Rough figures, taken from calculations and perturbed at random

Calculations on the carbon-fluorine pair (C(O)–F(i)) in bixbyite indium sesquioxide with approximate DFT-HSE06 (remark: C_O–F_i(+3) can rearrange into a lower defect; C_O–F_i(+3) may not be converged; C_O–F_i(+2) can rearrange into a lower defect) yield a transition level above valence band (+3/+2) of 2.76 eV.